{"compound": "amorphous Al₂O₃–crystalline Ba₃Ru interface", "method": "ML-r2SCAN meta-GGA", "remark": "a learned potential made the glass", "unrelaxed W_sep [J/m²]": 2.42}
{"compound": "Pb3Sr on amorphous SiO2", "method": "ML-r2SCAN meta-GGA", "remark": "a learned potential made the glass", "unrelaxed W_sep [J/m²]": 0.97}
{"compound": "Be on amorphous SiO2", "method": "ML-r2SCAN meta-GGA", "remark": "a learned potential made the glass", "unrelaxed W_sep [J/m²]": 1.79}
{"compound": "amorphous HfO₂–W₃V interface", "method": "ML-r2SCAN meta-GGA", "remark": "a learned potential made the glass", "unrelaxed W_sep [J/m²]": 3.11}
{"compound": "amorphous SiO₂–ZnV interface", "method": "ML-r2SCAN meta-GGA", "remark": "a learned potential made the glass", "unrelaxed W_sep [J/m²]": 0.35}
{"compound": "amorphous HfSiO₄–CoNb interface", "method": "ML-r2SCAN meta-GGA", "remark": "a learned potential made the glass", "unrelaxed W_sep [J/m²]": 1.81}
{"compound": "Ir3N on amorphous Al2O3", "method": "ML-r2SCAN meta-GGA", "remark": "a learned potential made the glass", "unrelaxed W_sep [J/m²]": 1.41}
{"compound": "amorphous HfO₂–largely disordered IrPb interface", "method": "ML-r2SCAN meta-GGA", "remark": "a learned potential made the glass", "unrelaxed W_sep [J/m²]": 0.55}